Output of a DFT surrogate for possibly hypothetical materials (not simulated directly).

When Cd4Al5 (C2/m) is calculated with ML-DFT-r2SCAN, the Im ε_inter at ħω = 5 eV is 1.18.
We ran ML-DFT-r2SCAN on Y14Sc4Al21Zn6Rh3 (I4/mmm) and found that its Im ε_inter at ħω = 5 eV is 7.90.
We ran ML-DFT-r2SCAN on Ca2La3Zn7Ag (Pma2) and found that its Im ε_inter at ħω = 5 eV is 5.96.
When RhPdZn4 (C2/m) is calculated with ML-DFT-r2SCAN, the Im ε_inter at ħω = 5 eV is 8.48.
We ran ML-r2SCAN+rVV10 on BaSb2As (C2) and found that its Im ε_inter at ħω = 5 eV is 8.12.
We ran ML-DFT-r2SCAN on CaZn2Ga2 (I4/mmm) and found that its Im ε_inter at ħω = 5 eV is 5.56.
When Nb3Fe3Zn8 (Immm) is calculated with ML-DFT-r2SCAN, the Im ε_inter at ħω = 5 eV is 8.7.
We ran ML-DFT-r2SCAN on Y4InCu3 (Pmm2) and found that its Im ε_inter at ħω = 5 eV is 6.23.
We ran ML-DFT-r2SCAN on CrCdFeGa (I-4m2) and found that its Im ε_inter at ħω = 5 eV is 8.31.
We ran ML-DFT-r2SCAN on Sc9Ta4Mn6B18Pd2 (I-4m2) and found that its Im ε_inter at ħω = 5 eV is 9.1.
We ran ML-DFT-r2SCAN on Nb4Ru5Al (P4/mmm) and found that its Im ε_inter at ħω = 5 eV is 15.2.
When YPd2Cr2 (Cmcm) is calculated with ML-DFT-r2SCAN, the Im ε_inter at ħω = 5 eV is 7.83.
We ran ML-DFT-r2SCAN on La2ZnHg (P4/mmm) and found that its Im ε_inter at ħω = 5 eV is 6.26.
We ran ML-DFT-r2SCAN on LaMgPdIr (F-43m) and found that its Im ε_inter at ħω = 5 eV is 7.36.
When Zr2HfRu5B2 (P4/mbm) is calculated with ML-DFT-r2SCAN, the Im ε_inter at ħω = 5 eV is 14.2.
We ran ML-DFT-r2SCAN on La6CoIrIn2 (I4/mmm) and found that its Im ε_inter at ħω = 5 eV is 7.06.